Machine-learning estimates, not calculations

compound; functional; work of separation W_sep [J/m^2]
Fm-3m Ni (110) with an Immm V3B4 (112) overlayer; surrogate r²SCAN+rVV10; 4.6
P63/mmc CuS (0001) with an Im-3m K (110) overlayer; surrogate r²SCAN+rVV10; 1.39
Cmcm Hf3AlN (001) with a Pm-3m VTc (110) overlayer; surrogate r²SCAN+rVV10; 4.28
Pm-3m KMgF3 (100) with a Pm-3m KNiF3 (100) overlayer; surrogate r²SCAN+rVV10; 1.4